# Neural-network predictions for materials that may not exist (not simulated directly)

- HfTi2C3 (C2/m), (11-2) surface: ML-r2SCAN work function 4.37 eV
- Hf7TaC8 (Fm-3m, no. 225), (3 1 1) facet: ML-r2SCAN+rVV10 work function 3.58 eV